| Crystal | Symmetry | System | Method | Remark | Result |
|---|---|---|---|---|---|
| orthorhombic RbPbF₃ | Amm2 | terbium incorporated on the lead sublattice | an ML model of the study of a defect (r2SCAN+rVV10, against HSE06's band edges) | further charges may be stable | E_form (mid-gap Fermi level, growth conditions favoring the defect) 0.67 eV |
| Nb₃Ir on ZnO(0001̄) | - | - | ML-r2SCAN with HSE06 band edges | this method failed a lab check | Schottky barrier to the conduction band 0.21 eV |
| YPd₃ on AlN(101̄0) | - | - | ML-r2SCAN with HSE06 band edges | this method failed a lab check | Schottky barrier to the conduction band 2.76 eV |
| La4Sb3 | I-43d | - | ML-r2SCAN+rVV10 | - | formation enthalpy -1.35 eV/atom |
| rhombohedral K₂Pb(SeO₄)₂ | R3̄m | - | ML-r²SCAN | - | clamped-ion permittivity ε∞ computed with the r2SCAN functional 3.11 |
| triclinic NH₄Cr₃O₇ | P1̄ | - | ML-HSE06 | - | optical dielectric constant 3.97 |
| tetragonal Ca₂MgAl | P4/mmm | (110) face | ML-r²SCAN | - | work function 3.12 eV |
| Rh(111)/N-terminated Ta₂N(0001) interface | - | - | ML-r2SCAN+rVV10 | this method failed a lab check | interfacial cleavage energy 2.75 J/m² |
| 1L InSe supported on AuIn₂(111) | - | - | ML-r2SCAN+rVV10 | - | unrelaxed separation energy per unit area 0.34 J/m² |
| junction between Al₀.₆₂₅Ga₀.₃₇₅As₀.₈₇₅P₀.₁₂₅ and Si₁₋ₓGeₓ (x = 0.125), strained to Si₀.₂₈₁₂₅Ge₀.₇₁₈₇₅ (001) | - | - | ML-HSE06 with spin–orbit coupling | this method failed a lab check | hole barrier from Al₀.₆₂₅Ga₀.₃₇₅As₀.₈₇₅P₀.₁₂₅ into Si₀.₈₇₅Ge₀.₁₂₅ -0.30 eV |
| LaRhSi | P-62m | - | ML-r²SCAN | - | intrinsic resistivity at 300 K 89 micro-ohm cm |
| tetragonal MnV₂Ni₄Ir₃ | I4mm | - | ML-r²SCAN | - | formation enthalpy -0.31 eV/atom |